Estimated by a model fitted to DFT

ML-estimated HSE06 hybrid DFT gives an yttrium-on-gallium substitution paired with an oxygen-on-phosphorus substitution in gallium(III) phosphide (remark: shallow levels aren't counted) a transition level above valence band (0/-1) of 1.39 eV.
ML-estimated HSE06 hybrid DFT predicts that Ge on Al's site next to Sr on Al's site in alpha-Al2O3 (R-3c) (remark: shallow levels aren't counted) has a transition level above valence band (0/-2) of 6.05 eV.
ML-HSE06 hybrid DFT predicts that a tellurium-on-oxygen substitution paired with a hafnium-on-indium substitution in indium gallium zinc oxide (P2/m, No. 10) (an ordered alloy) (remark: shallow levels aren't counted) has a transition level above valence band (+5/+3) of 0.15 eV.
ML-estimated HSE06 hybrid DFT gives As on O's site next to C on O's site in beta-Ga2O3 (C2/m) (remark: shallow levels aren't counted) a transition level above valence band (+3/+1) of 2.34 eV.
surrogate HSE06 hybrid DFT predicts that interstitial nitrogen paired with a magnesium-on-indium substitution in bixbyite indium sesquioxide has a binding energy (positive if they attract) (Mg_In(-1) + N_i(+1) → Mg_In–N_i(0)) of 1.07 eV.
estimated HSE06 hybrid DFT predicts that interstitial nickel paired with interstitial cobalt in elemental silicon has a binding energy (positive if they attract) (between neutral defects) of 0.18 eV.
ML-HSE06 hybrid DFT gives the oxygen self-interstitial paired with interstitial beryllium in baddeleyite-type hafnium dioxide a binding energy (positive if they attract) (Be_i(0) + O_i(-2) → Be_i–O_i(-2)) of 0.43 eV.
ML-HSE06 hybrid DFT predicts that a magnesium-on-silicon substitution paired with a beryllium-on-silicon substitution in alpha-quartz silicon dioxide (P3$_{2}$21, No. 154) has a binding energy (positive if they attract) (Be_Si(0) + Mg_Si(+1) → Be_Si–Mg_Si(+1)) of 2.66 eV.
estimated HSE06 hybrid DFT predicts that a tantalum-on-zinc substitution paired with a boron-on-zinc substitution in zinc(II) oxide has a binding energy (positive if they attract) (B_Zn(+1) + Ta_Zn(+2) → B_Zn–Ta_Zn(+3)) of -0.52 eV.
ML-HSE06 hybrid DFT gives I on O's site next to interstitial N in rhombohedral LaAlO3 (R-3c) a binding energy (positive if they attract) (I_O(+1) + N_i(+2) → I_O–N_i(+3)) of -0.21 eV.
ML-HSE06 hybrid DFT predicts that a magnesium-on-gallium substitution paired with a lithium-on-gallium substitution in CuAu-I ordered In$_{0.5}$Ga$_{0.5}$As (an ordered alloy) (remark: shallow levels aren't counted) has a transition level above valence band (-2/-3) of 0.62 eV.
ML-HSE06 hybrid DFT gives interstitial Cu next to interstitial O in 3C-SiC (F-43m) a binding energy (positive if they attract) (between neutral defects) of 0.63 eV.
ML-estimated HSE06 hybrid DFT gives an arsenic vacancy paired with a rhenium-on-gallium substitution in gallium(III) arsenide a binding energy (positive if they attract) (Re_Ga(0) + v_As(+1) → Re_Ga–v_As(+1)) of 0.94 eV.
ML-HSE06 hybrid DFT predicts that Nb on Si's site next to O on N's site in beta-Si3N4 (P63/m) has a binding energy (positive if they attract) (between neutral defects) of 1.75 eV.
ML-predicted r2SCAN meta-GGA gives diffusion of tantalum-site bismuth via tantalum vacancies in WC-type tantalum mononitride a migration barrier of 4.06 eV.
surrogate r2SCAN meta-GGA gives La$_\text{i}$ migration in zircon-type ZrSiO$_{4}$ (charge state +3) a migration barrier of 1.35 eV.